Formula & Functional & Remark & Hole barrier from the first layer into the second [eV] \\
\hline
InAsSb (Sb content 12.5%)/InGaSb (In content 50%) interface on a (001) GaSb substrate & ML-HSE06 + SOC & this method failed a lab check & -0.61 \\
InAsP (P content 6.25%)/InAlP (In content 6.25%) interface on a (001) GaSb substrate & ML-HSE06 + SOC & this method failed a lab check & 0.31 \\
In$_{0.125}$Al$_{0.1875}$Ga$_{0.6875}$Sb/In$_{0.625}$Ga$_{0.375}$As$_{0.75}$Sb$_{0.25}$ interface on a (001) In$_{0.125}$Al$_{0.875}$Sb substrate & ML-HSE06 + SOC & this method failed a lab check & 0.16 \\
In0.5625Al0.4375As/In0.5625Ga0.4375As0.9375Sb0.0625 on InP(001) & ML-HSE06 + SOC & this method failed a lab check & -0.33 \\